ML-r2SCAN meta-GGA predicts that the HfB2/AlAs(001) interface has a specific interface energy γ_i of 2.05 J m-2.